However they are worded, all statements below give machine-learned estimates of the named method's results, not calculations or measurements. Some random noise has been added.

What does surrogate r2SCAN+rVV10 give for the relaxed work of separation (cost per unit area of detaching the film, with the impurity on the more favourable face) of an interface holding F impurities at 4.7e14 cm⁻² between W(110) and rutile-type IrO2(100) (remark: this method has passed no lab check, and failed one on pairs that react)? 3.7 J/m².
The surrogate HSE06 data give the pair binding strength (energy by which the neutral pair lies below its separate neutral constituents) for Fe at a site normally held by N in the first coordination shell of Pd at an interstitial site in Si2N2O (Cmc21) as 4.4 eV.
Applied to one Be atom in place of a host Si atom located at the SiGe(001)/HfC boundary (remark: an idealized interface), surrogate r2SCAN gives the interface segregation energy (referenced to the dopant inside the semiconductor, negative if the best interface site attracts it) as -1.5 eV.
Applied to the N_i defect as a nearest neighbour of one Na atom in an interstitial position in germanium, surrogate HSE06 gives the pair stabilization energy (energy saved by combining two neutral defects into a neutral complex) as 0.9 eV.
In the case of a single Ru atom replacing Zn paired with an empty Zn lattice site at nearest-neighbour distance in zinc-blende ZnS, the defect-pair binding energy (all species neutral, positive for attraction) from surrogate HSE06 is about 3.46 eV.
The table lists the surrogate r2SCAN+rVV10 relaxed film-substrate work of separation for the Ru(0001)/C-ended W2C(110) (ζ-Fe2N structure) junction incorporating B at 1/4 monolayer coverage (remark: this method has passed no lab check, and failed one on pairs that react) as 4.34 J/m2.
For P occupying one Si site at the buried interface of amorphous La2O3-covered Si(001) (remark: an idealized interface; a learned potential made the glass), the interface segregation energy (lowest-energy interface site minus semiconductor bulk site) at the surrogate r2SCAN level of theory is -0.77 eV.
